A fitted model's guesses for known or invented materials (not simulated directly).

IrI2Cl (space group #12) | ML-r2SCAN+rVV10 | electron m* (∥ c): 0.85 mₑ
C10H14O5 (space group #2) | ML-r2SCAN+rVV10 and r2SCAN | highest longitudinal-optic (LO) polar mode frequency: 3327 cm⁻¹
MgCrTe4 (space group C2/m) | ML-DD-r2SCANH | lowest direct band-to-band transition energy minus band gap in DD-r2SCANH: 0.181 eV
Na6PbCa2O6 (space group #148) | ML-DFT-r2SCAN | tensile modulus: 102 GPa
ScMn2Al (space group #99) | ML-DFT-r2SCAN | reflectance at the dip: 48.1 %
Fm-3m PbSe(100) on Fm-3m NaCl(100) | ML-r2SCAN+rVV10 | shortest nearest-neighbor distance across the interface: 3.20 Å
La6Pd13Cd4 (space group #229) | ML-DFT-r2SCAN | reflectance (λ = 450 nm): 45.7 %
MgTe(10-10) grown on W2C(010) | ML-r2SCAN+rVV10 | shortest nearest-neighbor distance across the interface: 2.17 Å
Cr2PO4 (space group #2), temperature: 300 K | ML-DFT-r2SCAN | thermal diffusivity of the lattice: 1.97 mm²/s
Sr3Pt7Zn2 (space group #166) | ML-DFT-r2SCAN | N(E_F) with SOC: 0.489 per eV per atom
Be24CdCu7Pd4 (space group Pm) | ML-DFT-r2SCAN | upper limit of the phonon spectrum: 719 cm⁻¹
AcY3Si (space group #229) | ML-DFT-r2SCAN | absorption cross section per unit volume of a small sphere in water from 400 to 700 nm: 18.5 μm²/μm³